Properties predicted by machine learning (not simulated directly):

In₀.₄₃₇₅Ga₀.₅₆₂₅As₀.₅P₀.₅/Si₀.₃₁₂₅Ge₀.₆₅₆₂₅Sn₀.₀₃₁₂₅ heterojunction, coherently strained to (110)-oriented Ge
functional: ML-HSE06 + spin-orbit coupling
remark: this method failed a lab check
valence-band offset (In₀.₄₃₇₅Ga₀.₅₆₂₅As₀.₅P₀.₅ minus Si₀.₃₁₂₅Ge₀.₆₅₆₂₅Sn₀.₀₃₁₂₅): -0.47 eV

glassy Ta-Te-As (40 at.% Te and 7 at.% As, balance Ta)
functional: ML-r2SCAN+rVV10
remark: a learned potential made the glass
density: 10.42 g cm⁻³

GaAsSb (Sb content 87.5%)/InAlAs (In content 68.75%) heterojunction, coherently strained to (001)-oriented GaSb
functional: ML-HSE06 + spin-orbit coupling
remark: this method failed a lab check
conduction-band offset (In₀.₆₈₇₅Al₀.₃₁₂₅As minus GaAs₀.₁₂₅Sb₀.₈₇₅): -0.33 eV

P4/mmm FePd(001) on Fm-3m CaO(100)
functional: ML-r2SCAN+rVV10
remark: this method failed a lab check
ideal work of separation: 1.09 J/m²

CoPd₃Si₈ (Pm3̄m)
functional: ML-r²SCAN
formation energy per atom: -0.25 eV per atom

rhombohedral Ba₂NF (101̄4) covered by hexagonal Ru (0001)
functional: ML-r2SCAN+rVV10 with HSE06 band edges
remark: this method failed a lab check
n-type Schottky barrier: 0.55 eV

Be₅Ge₂N₆ (P2₁)
functional: ML-HSE06
estimated energy band gap: 5.07 eV

monolayer WSe2 on Re(10-10)
functional: ML-r2SCAN+rVV10
ideal work of separation (unrelaxed): 1.28 J/m²